These calculated values have been blurred a little, so none is exact

Q: What does approximate HSE06 give for La on Hf's site next to interstitial Li in monoclinic HfO2 (P21/c) (remark: the host may rearrange around La_Hf(+1))?
A: The binding energy of the complex formed via La_Hf(+1) + Li_i(+1) → La_Hf–Li_i(+2) is -0.15 eV.